ML-r²SCAN+rVV10 predicts that P42/nmc HfO2(101) on R3m InSe(0001), fit 2 (remark: this method failed a lab check) has an interfacial work of separation of 0.35 J m-2.

ML-r²SCAN+rVV10 predicts that glassy 46TeO$_{2}$–41ZrO$_{2}$–13SrO (mol%) (remark: a learned potential made the glass) has a mass density (ρ) of 5.20 g/cm^3.

ML-r2SCAN gives a (110)-oriented cubic GaMgMn$_{2}$ surface in #225 a surface energy σ of 1.15 J m-2.

an ML model of a learned potential predicts that glassy Ta$_{0.62}$Te$_{0.26}$Sc$_{0.12}$O$_{1.693}$N$_{0.372}$ has a mass density (ρ) of 6.09 g/cm^3.

ML-r2SCAN gives a-ZrO$_{2}$ with a crystalline CoTa metal gate, with 2 O/nm² at the interface (remark: a learned potential made the glass; this method failed a lab check) an effective work function of 3.93 eV.

ML-r²SCAN+rVV10 gives orthorhombic MnRbScSe$_{3}$ in #63 a hole eff. mass of 2.23 m₀.

ML-HSE06+SOC gives the junction between In$_{x}$Ga$_{1-x}$Sb (x = 0.3125) and In$_{0.125}$Al$_{0.875}$As$_{0.4375}$Sb$_{0.5625}$, (001) orientation, at the in-plane lattice constant of AlP$_{0.25}$Sb$_{0.75}$ (remark: this method failed a lab check) a conduction band step from the first layer to the second layer of 0.30 eV.

ML-r2SCAN predicts that Ti7MnPo4O24 in P-3m1 has a hole eff. mass of 2.59 m₀.

ML-r²SCAN+rVV10 predicts that glassy Sb$_{18}$Ge$_{19}$Se$_{40}$Te$_{23}$ (remark: a learned potential made the glass) has a mass density (ρ) of 5.02 g/cm^3.

ML-TASK predicts that cubic Ag$_{3}$O$_{12}$SrTi$_{4}$ in #204 has an estimated E$_{gap}$ of 0.00 eV.

ML-r2SCAN gives a neutral Ca vacancy defect (VCa) in trigonal BaCa$_{2}$Ga$_{3}$Sr$_{9}$ in #147 (calcium-rich environment) a formation energy E$_{f}$ of 0.72 eV.

ML-HSE06 predicts that amorphous As82Sc18 oxynitride with 11% N (remark: a learned potential made the glass) has an estimated E$_{g}$ (with band tails) of 3.94 eV.

ML-HSE06 predicts that CsK2AlCl6 in P2 has an estimated E$_{gap}$ of 6.14 eV.

ML-r²SCAN with HSE06 band edges gives the ErPt$_{2}$/Si(001) metal-semiconductor junction (remark: this method failed a lab check; 4f levels left out) a Schottky barrier height for electrons of 0.50 eV.

ML-r²SCAN+rVV10 predicts that orthorhombic As$_{2}$Ni$_{12}$Sb$_{3}$ in #33 has a bulk modulus of 173 GPa.

ML-r²SCAN+rVV10 predicts that tetragonal Ag$_{2}$CdSnTe$_{4}$ in #82 has an isotope-pure κ$_{ph}$ at T = 300 K, averaged over directions (BTE, r2SCAN) of 1.05 W/mK.